The tabulated ML-estimated Debye temperature of Pr$_{2}$P$_{1.5}$Sb$_{1.5}$H$_{5}$O$_{10}$ is 301 kelvin.

The tabulated ML-estimated Debye temperature of CuPd$_{3}$ is 251 kelvin.